At the ML-r2SCAN+rVV10 with HSE06 band edges level, monolayer PdSe2 on Pd(100) (remark: this method failed a lab check) shows an n-SBH of 1.0 eV. At the ML-r2SCAN+rVV10 with HSE06 band edges level, tin(100)/bismuth oxybromide monolayer (remark: this method failed a lab check) shows an n-SBH of -0.3 eV.